Estimates, from a fitted model

The accepted ML-estimated shear modulus of Ce₂Al is 18 GPa. What's the ML-estimated rigidity of Pm-3m BaLiBr₃? It's 15.1 GPa.